A fitted model's guesses (not simulated directly).

[ML-r2SCAN+rVV10 with HSE06 band edges] zinc-blende BeTe(110)/monoclinic La2Si2O7(001) heterostructure: valence offset (film less substrate) = 3.46 eV
[ML-r2SCAN+rVV10 with HSE06 band edges] monoclinic Lu2WO6(001)/orthorhombic Y3TaO7(110) heterostructure, lattice match 2: valence offset (film less substrate) = -0.66 eV
[ML-r2SCAN+rVV10 with HSE06 band edges] cubic NaBr(100)/fluorite CaF2(110) heterostructure: valence offset (film less substrate) = 3.07 eV
[ML-r2SCAN+rVV10 with HSE06 band edges] monoclinic Sb2AsS2(20-1)/orthorhombic SrZrO3(010) heterostructure, lattice match 2: valence offset (film less substrate) = 2.89 eV
[ML-r2SCAN+rVV10 with HSE06 band edges] orthorhombic Bi2TeO6(010)/TiO2(110) (P42/mnm) heterostructure, lattice match 3: valence offset (film less substrate) = -0.08 eV
[ML-r2SCAN+rVV10 with HSE06 band edges] monoclinic Al2O3(100)/tetragonal HgCdTe2(112) [zincblende (110)] heterostructure, lattice match 2: valence offset (film less substrate) = -2.68 eV
[ML-r2SCAN+rVV10 with HSE06 band edges] tetragonal WO3(001)/orthorhombic BaAu2P4(001) heterostructure: valence offset (film less substrate) = -2.28 eV
[ML-r2SCAN+rVV10 with HSE06 band edges] orthorhombic InVO4(010)/kesterite Cu2ZnGeTe4(100) heterostructure: valence offset (film less substrate) = -3.43 eV
[ML-r2SCAN+rVV10 with HSE06 band edges] monoclinic Ag2SiS3(001)/cubic Bi4Si3O12(100) heterostructure: valence offset (film less substrate) = 1.75 eV
[ML-r2SCAN+rVV10 with HSE06 band edges] tetragonal KN3(001)/monoclinic BaBiO3(10-1) heterostructure: valence offset (film less substrate) = -1.20 eV
[ML-r2SCAN+rVV10 with HSE06 band edges] orthorhombic Bi2O2S(021)/hexagonal ZnO(0001)B heterostructure, lattice match 2: valence offset (film less substrate) = 0.89 eV
[ML-r2SCAN+rVV10 with HSE06 band edges] monoclinic Ba2Bi2O5(10-1)/orthorhombic Si2N2O(100) heterostructure, lattice match 3: valence offset (film less substrate) = 2.20 eV
[ML-r2SCAN+rVV10 with HSE06 band edges] tetragonal SnO(001)/rhombohedral BaTiO3(11-20) heterostructure: valence offset (film less substrate) = 2.86 eV
[ML-r2SCAN+rVV10 with HSE06 band edges] orthorhombic InGaN2(010) [wurtzite (10-10)]/palmierite-type Ba3V2O8(0001) heterostructure: valence offset (film less substrate) = 2.52 eV
[ML-r2SCAN+rVV10 with HSE06 band edges] P-3m1 Ge2Sb2Te5(0001) on Fm-3m NaCl(100): valence offset (film less substrate) = 2.99 eV
[ML-r2SCAN+rVV10 with HSE06 band edges] cubic BP(110)/orthorhombic CsPbBr3(010) heterostructure: valence offset (film less substrate) = -0.10 eV